These calculated values have been blurred a little, so none is exact

According to approximate HSE06, the nearest-neighbour configuration of the C-on-O substitution and one Hf atom in place of a host Zr atom in monoclinic ZrO2 has an energy released by the reaction C_O(-2) + Hf_Zr(0) → C_O–Hf_Zr(-2) of 0.2 eV.
According to approximate HSE06, the nearest-neighbour pair of B occupying one Si site and one Zn atom in place of a host Si atom in silicon has an energy gain upon B_Si(-1) + Zn_Si(+1) → B_Si–Zn_Si(0) of 0.81 eV.
According to approximate HSE06, the 1NN complex of Be on the Al sublattice with one Zr atom in place of a host Al atom in wurtzite AlN has a pair binding energy (Be_Al(-1) + Zr_Al(0) → Be_Al–Zr_Al(-1)) of 0.59 eV.